Machine-learning estimates, not calculations

At the surrogate r2SCAN level, the -2 state of C(Al) diffusing via V(Al) in Al2O3 (space group C2/m) (θ-phase) shows an activation energy for migration of 3.4 eV.

At the surrogate r2SCAN level, diffusing Mn interstitials [0] in wurtzite GaN shows a migration barrier of 0.93 eV.